Calculated results with some random noise added

## monoclinic hafnium oxide, Sr incorporated on the Hf sublattice next to Zr incorporated on the Hf sublattice
approximate hybrid DFT (HSE06) results
binding energy (Fermi level in the middle of the gap, positive means attraction): 0.22 eV